Output of a DFT surrogate for known or invented materials (not simulated directly)

When titanium vanadium nitride (Ti₄VN₅) [I4/m] is calculated with ML-r²SCAN, the net moment is 0.000 μB/atom.